crystal	space group	system	method	formation energy [eV]
Al2ScN3	Cmc21	neutral V_N center, N-rich conditions	ML-DFT (r2SCAN)	4.92
PdCu7Ga6	P3m1	neutral Cu vacancy, Cu-rich	ML-DFT (r2SCAN)	0.02
DyNpPd2	R-3m	neutral Pd vacancy, Pd-rich	ML-DFT (r2SCAN)	2.07
Zn6CuAg	P4/mmm	neutral V_Zn center, Zn-rich conditions	ML-DFT (r2SCAN)	0.07
Sr2CoO3	Immm	neutral V_Sr center, Sr-rich conditions	ML-DFT (r2SCAN)	5.95
La3CuSe6	P21/m	neutral V_Se center, Se-rich conditions	ML-r²SCAN+rVV10	0.94
Li5YO4	P2/m	neutral V_O center, O-rich conditions	ML-r²SCAN+U	7.14
In5Au4Se4	I4/m	neutral V_Au center, Au-rich conditions	ML-r²SCAN+rVV10	0.41
LuAP	P63cm	neutral V_O center, O-rich conditions	ML-DFT (r2SCAN)	6.76
Y3In3HgS10	Cmc21	neutral V_S center, S-rich conditions	ML-DFT (r2SCAN)	1.53
AgGa(CO3)2	R-3	neutral V_Ga center, Ga-rich conditions	ML-DFT (r2SCAN)	8.18
Ba5Ga5Ge	P-6m2	neutral Ge vacancy, Ge-rich	ML-DFT (r2SCAN)	1.95
CaScON	Pmc21	neutral N vacancy, N-rich	ML-DFT (r2SCAN)	4.25
FeBi2Te4	C2/m	neutral V_Bi center, Bi-rich conditions	ML-DFT (r2SCAN)	0.91
Mn11O12	P4/nmm	neutral Mn vacancy, Mn-rich	ML-r²SCAN+U	1.90
Ce2CrIrP2O2	P-4m2	neutral V_O center, O-rich conditions	ML-DFT (r2SCAN)	5.89
ordered GeTe0.4S1.6	I-4	neutral V_Ge center, Ge-rich conditions	ML-DFT (r2SCAN)	1.38
NdFeSi4Tc	P6222	neutral V_Si center, Si-rich conditions	ML-DFT (r2SCAN)	1.73
SrGa2Si2Pt	P21	neutral Pt vacancy, Pt-rich	ML-DFT (r2SCAN)	3.24
SrCa6Co	C2/c	neutral V_Co center, Co-rich conditions	ML-DFT (r2SCAN)	0.13
K4FeTe3	Cmc21	neutral K vacancy, K-rich	ML-DFT (r2SCAN)	1.98
Mg2HgCdS4	Pmm2	neutral V_Cd center, Cd-rich conditions	ML-DFT (r2SCAN)	4.12
Zn7NiO8	P4/mmm	neutral Zn vacancy, Zn-rich	ML-r²SCAN+U	4.18
BaIn2As2	P2/m	neutral V_Ba center, Ba-rich conditions	ML-r²SCAN+rVV10	3.87